# Estimates from a network trained on simulations

orthorhombic PuK$_{2}$Cl$_{5}$ (Imm2) by ML-r2SCAN+rVV10 and PBEsol+U -> static dielectric constant 7.3